compound  symmetry  system  theory  remark  result
triclinic BiCu3O4  P1  -  ML-r²SCAN+rVV10  -  estimated bandgap 0.14 eV
amorphous Te52Lu31Zr17 oxide  -  -  ML-r²SCAN+rVV10  a learned potential made the glass  Young's modulus of elasticity 63 GPa
BiAsTe2  P4/mmm  (113) surface  ML-r²SCAN+rVV10  -  surface energy σ 0.29 J m⁻²
orthorhombic rubidium tetrathiotungstate  Pnma  absolute temperature 300 K  ML-r²SCAN+rVV10  -  lattice thermal conductivity κ_pure of isotopically pure material 0.45 W m⁻¹ K⁻¹